Surrogate-model predictions

Formula	Symmetry	Case	Theory	Remark	Result
2H-AlN	-	As_N–Li_Al	ML-estimated HSE06	-	binding energy (positive if they attract) (As_N(+2) + Li_Al(0) → As_N–Li_Al(+2)) 4.7 eV
ZrO2	P21/c	Ge interstitial migration, monoclinic, doubly positive	surrogate HSE06	-	migration barrier 2.89 eV
4H-SiC	P63mc	Bi_Si–Ru_Si	surrogate HSE06	shallow levels aren't counted	transition level below conduction band (+3/+2) 2.71 eV
rutile SnO2	P42/mnm	N_O–Cr_i	ML-HSE06	shallow levels aren't counted	transition level above valence band (+5/+3) 0.04 eV
monoclinic HfO2	P21/c	W on Hf's site next to interstitial vanadium (V, which isn't a vacancy)	ML-estimated HSE06	shallow levels aren't counted	transition level above valence band (-2/-3) 5.35 eV
NiSi	Pnma	vacancy-assisted diffusion of substitutional H on Ni sites, orthorhombic	ML-r2SCAN	-	migration barrier 1.56 eV
α-Al2O3	R-3c	Nb_Al–Sb_Al	ML-estimated HSE06	shallow levels aren't counted	transition level above valence band (-3/-4) 8 eV
beta-Si3N4	-	Be_Si–Ge_Si	ML-HSE06	shallow levels aren't counted	transition level above valence band (0/-1) 0.67 eV
tungstenite (WS2)	P63/mmc	Ni_W–Li_i	ML-estimated HSE06	shallow levels aren't counted	transition level above valence band (+1/0) 0.01 eV
SnO	P4/nmm	Hf interstitial migration, tetragonal, singly positive	surrogate HSE06	-	migration barrier 1.3 eV
ordered Hf0.5Zr0.5O2	Pc	In_Zr–Ti_Zr, an ordered alloy	ML-estimated HSE06	-	binding energy (positive if they attract) (Fermi level at the conduction band's bottom) -0.23 eV
alpha-quartz SiO2	P3221	vacancy of O next to interstitial Cu	surrogate HSE06	-	binding energy (positive if they attract) (v_O(0) + Cu_i(+1) → v_O–Cu_i(+1)) 0.85 eV
2H-MoS2	P63/mmc	Ge_Mo–Li_Mo	ML-estimated HSE06	-	binding energy (positive if they attract) (Fermi level at the valence band's top) 0.71 eV
β-Ga2O3	C2/m	Mo_Ga–W_Ga	ML-predicted HSE06	-	binding energy (positive if they attract) (Mo_Ga(0) + W_Ga(0) → Mo_Ga–W_Ga(0)) 0.16 eV
La2O3	P-3m1	Br interstitial migration, hexagonal, singly positive	ML-HSE06	-	migration barrier 1.11 eV
h-BN	P63/mmc	vacancy of B next to interstitial F	estimated HSE06	shallow levels aren't counted	transition level above valence band (-2/-3) 5.03 eV
zinc-blende ZnS	-	Sb_Zn–Mn_i	ML-predicted HSE06	-	binding energy (positive if they attract) (between neutral defects) 1.34 eV
zinc-blende InP	F-43m	Re on In's site next to a vacancy of In	ML-HSE06	-	binding energy (positive if they attract) (Re_In(+2) + v_In(-1) → Re_In–v_In(+1)) 0.84 eV
CdTe	F-43m	Ti interstitial migration, zinc-blende, net charge +4	ML-estimated HSE06	-	migration barrier 1.4 eV
C	Fd-3m	Sc on C's site next to a vacancy of C	surrogate HSE06	shallow levels aren't counted	transition level below conduction band (-2/-3) 1.06 eV
wurtzite ZnO	-	In_Zn–Cl_i	ML-HSE06	-	binding energy (positive if they attract) (Fermi level at mid-gap) -0.57 eV
TiO2	I41/amd	Ta interstitial migration, anatase, triply positive	estimated HSE06	-	migration barrier 1.8 eV
2H-WSe2	-	Nb_W–S_Se	surrogate HSE06	-	binding energy (positive if they attract) (Nb_W(-1) + S_Se(0) → Nb_W–S_Se(-1)) 0.01 eV
HfSiO4	I41/amd	La_Si–S_O	ML-estimated HSE06	-	binding energy (positive if they attract) (between neutral defects) 1.63 eV
Cu2O	Pn-3m	P migration by the interstitial mechanism, cuprite, charge +1	surrogate r2SCAN	-	migration barrier 0.8 eV
MgO	Fm-3m	Cr interstitial migration, rock-salt, doubly positive	surrogate r2SCAN	-	migration barrier 0.72 eV
ZB GaAs	-	B_Ga–Cl_i	ML-predicted HSE06	-	binding energy (positive if they attract) (between neutral defects) 0.43 eV
tetragonal SrTiO3	-	In_Ti–O_Ti	estimated HSE06	-	binding energy (positive if they attract) (Fermi level at mid-gap) 0.06 eV
zinc-blende Si0.5Ge0.5	F-43m	Al_Ge–P_Si, an ordered alloy	ML-predicted HSE06	-	binding energy (positive if they attract) (between neutral defects) 1.78 eV
alpha-GaN	-	As_N–Mo_Ga	ML-HSE06	-	binding energy (positive if they attract) (As_N(0) + Mo_Ga(0) → As_N–Mo_Ga(0)) 0.55 eV
rutile GeO2	P42/mnm	As_Ge–Mo_Ge	estimated HSE06	-	binding energy (positive if they attract) (Fermi level at the conduction band's bottom) 0.43 eV
TiC	Fm-3m	Cu migration by the vacancy mechanism, rock-salt, on C's site, paired with a vacancy of C	ML-estimated r2SCAN	-	migration barrier 4.56 eV